ML estimates for materials that may not exist (not simulated directly)

RbFe(CO3)2 (R-3), (0001) surface, from the bulk band edges by ML-r2SCAN => electron affinity 2.37 eV
BaCuF5(10-1) slab (#12), from the bulk band edges by ML-r2SCAN => electron affinity 6.92 eV
TlSnF3(10-1) slab (#9), from the bulk band edges by ML-HSE06 => electron affinity 2.21 eV
Ca3Al2P4(100) slab (#15), from the bulk band edges by ML-r2SCAN => electron affinity 2.08 eV
Sc4O4S3 (Amm2), (100) surface, from the bulk band edges by ML-r2SCAN => electron affinity 3.50 eV
CaMn2Cl4 (Pbcm), (100) surface, from the bulk band edges by ML-r²SCAN+U => electron affinity 2.82 eV
Sm2Te3(0001) slab (#166), from the bulk band edges by ML-r²SCAN+rVV10 (remark: 4f levels left out) => electron affinity 4.55 eV
FeBr3(10-17) slab (#148), from the bulk band edges by ML-r²SCAN+U+rVV10 => electron affinity 5.81 eV
LiTiSe(PSe4) (#62), (110) surface, from the bulk band edges by ML-r2SCAN => electron affinity 4.91 eV
Na6CoS4(10-10) slab (#186), from the bulk band edges by ML-HSE06 => electron affinity 0.95 eV
ZnBe4Se5(11-20) slab (#160), from the bulk band edges by ML-r²SCAN+rVV10 => electron affinity 3.02 eV
MgCa3O4(110) slab (#215), from the bulk band edges by ML-HSE06 => electron affinity 0.35 eV
Na2O (Fm-3m), (111) surface, from the bulk band edges by ML-HSE06 => electron affinity -0.01 eV
ZnSnP2(001) slab (#122), from the bulk band edges by ML-r2SCAN => electron affinity 4.08 eV
BiOF(100) slab (#62), from the bulk band edges by ML-r2SCAN => electron affinity 2.21 eV
K6U5V2O23 (P21/c), (011) surface, from the bulk band edges by ML-HSE06 => electron affinity 3.05 eV